Rough figures, taken from calculations and perturbed at random

Task: estimate the approximate HSE06 result for In replacing a Hf atom paired with Ti on the Hf site in monoclinic HfO2 (space group P21/c).
Answer: CBM-referenced depth of ε(-2/-3) 0.25 eV

Q: What does approximate HSE06 give for a complex of substitutional Si on the Zr sublattice and Si substituting for Zr in monoclinic ZrO2 (remark: some electrons of Si_Zr–Si_Zr(-2) may be the host's own)?
A: The binding energy of the complex formed via Si_Zr(-1) + Si_Zr(-1) → Si_Zr–Si_Zr(-2) is 0.77 eV.

Task: estimate the approximate HSE06 result for a N atom at an interstitial site next to a N atom at an interstitial site in 4H-SiC (remark: N_i can rearrange into a lower defect).
Answer: binding energy (attraction positive) for N_i(0) + N_i(0) → N_i–N_i(0) 2.13 eV

Task: estimate the approximate HSE06 result for a nearest-neighbor pair of a hydrogen atom at an interstitial site and a lithium atom occupying an aluminum site in wurtzite AlN.
Answer: +1/0 thermodynamic level (from VBM) 0.72 eV